Neural-network predictions for possibly hypothetical materials (not calculations)

Q: What does ML-r2SCAN with HSE06 band edges give for a S-on-Mg antisite (S_Mg) in triclinic Sr3Mg3Si6SO21 (space group P1, triclinic) (remark: further charges may be stable)?
A: The (0/−1) charge transition level above the VBM is 5.07 eV.

Task: estimate the ML-r2SCAN with HSE06 band edges result for Al vacancy in TlAlSiO4 (space group R3c) (remark: further charges may be stable).
Answer: (0/−1) charge transition level above the VBM 1.67 eV

Task: estimate the ML-DD-RSH-CAM result for Al on Si's site in SiO2 (space group C2/c) (remark: further charges may be stable).
Answer: (0/−1) charge transition level above the VBM 3.53 eV

Task: estimate the ML-HSE06 hybrid DFT result for an Al-for-S substitution (Al_S) in orthorhombic BaSnS3 (space group Pnma, orthorhombic) (remark: further charges may be stable).
Answer: (0/−1) charge transition level above the VBM 1.51 eV